Approximate values: calculated results with some random noise added.

For the valence-band edge of AlAs above that of FeSi for cubic FeSi (110) with a cubic AlAs (110) overlayer, the approximate r2SCAN+rVV10 with HSE06 band edges value is -0.61 eV.
The short answer is that the approximate r2SCAN E_m in the (0 0 1) plane for Cl_i diffusion in C1 Si1 (P63mc, 4H, 1+ charge state) is 1.77 eV.
The approximate r2SCAN+rVV10 with HSE06 band edges data give the conduction-band edge of LaOBr above that of InSe for LaOBr on InSe as about 1.36 eV.
System: Mg_Ga-Ga_i in beta-Ga2O3; functional: approximate HSE06; metastable donor ionization energy (1+/0): 0.61 eV.
Evaluating the valence-band edge of Al0.8125Ga0.1875As0.6875P0.3125 above that of GaAs for the interface of Al0.8125Ga0.1875As0.6875P0.3125 with GaAs, coherently strained to (001)-oriented GaAs with approximate HSE06 with spin–orbit coupling gives -0.5 eV.
Based on approximate r2SCAN (VASP, unrelaxed, k points: 4), the change in electron barrier height (ΔΦ_B,n) for the gallium impurity in a cavity of the amorphous Ti0.50Ge0.50 overlayer at its contact with the germanium substrate (site 2, neighbouring 1 Ti and 5 Ge, sample 1) is estimated at about -0.20 eV.
